All results below come from a machine-learned surrogate that estimates what the named method would give; none is a calculation or measurement. Some random noise has been added.

Next is interstitial Pd bound to the Te4V cluster in Ge (Fd-3m) (remark: all defects neutral), where ML-predicted HSE06 puts the incremental interstitial binding energy at about 1.0 eV.
With ML-predicted r2SCAN+rVV10, the interfacial work of separation (both surfaces relaxed, impurity retained by the one that binds it more strongly) for the Cu(111)-on-Li2SiO3(100) (lithium metasilicate structure) interface carrying 5.4 C atoms per square nanometre (remark: this method failed a lab check: a work of adhesion's change between two substrates) is 0.5 J/m².
Density functional theory with ML-predicted HSE06 puts the pair binding strength (energy by which the neutral pair lies below its separate neutral constituents) for substitutional Pd as a nearest neighbour of Cl substituting for Ge in Ge at 1.64 eV.
For the association energy (energy released on pairing, with all species neutral) for a complex of the Zn-on-Si substitution and the Mg_Ge substitutional defect at nearest-neighbour separation in SiGe, ordered as zinc blende (the real alloy is random), the ML-predicted HSE06 value is 1.36 eV.
With the ML-predicted r2SCAN functional, the relaxed work of separation (impurity left on the energetically preferred surface) for molybdite-type MoO3(100) coated with Ru(0001), with S at a dose of 1.2e15 cm^-2 at the boundary (remark: not checked against measurements) works out to 0.28 J/m².
Property: work of separation; system: the Ir(001)-on-IrO2(110) (rutile structure) interface carrying 12.5 atoms of C per square nanometre (remark: not checked against measurements); ML-predicted r2SCAN value: 2.50 J/m2.
For the vacancy-dopant cluster Al2S2V in Si, ML-predicted HSE06 gives the total binding energy (fully separated minus clustered, neutral charge states throughout) as 7.21 eV.
The ML-predicted HSE06 functional places the binding energy of the added interstitial for a single O interstitial trapped by a single N2V defect in germanium (remark: all defects neutral) at 2.0 eV.
The ML-predicted HSE06 defect-pair binding energy for the P-on-S substitution and one Mo atom in place of a host W atom in adjacent positions in the monolayer WS2 lattice (remark: all defects neutral) is 0.93 eV.
In the ML-predicted r2SCAN description of one Co atom in an interstitial position where Y3Si5 meets SiGe(001) (remark: an idealized interface), the dopant segregation energy is about -1.09 eV.
Density functional theory with ML-predicted r2SCAN puts the separation energy per unit area (after relaxation, impurity kept on the side that minimizes the energy) for Ni(001)/ilmenite-type MgTiO3(10-14) with an amount of S equivalent to 0.42 ML between film and substrate (remark: not checked against measurements) at about 0.0 J/m2.
For an interstitial Zn atom next to Y occupying one Si site in silicon, we find the ML-predicted HSE06 neutral complex binding energy to be 2.3 eV.
According to ML-predicted HSE06, the defect-pair binding energy (all species neutral, positive for attraction) for Co at an interstitial site directly beside interstitial H in SiGe, ordered as zinc blende (the real alloy is random) equals 1.66 eV.
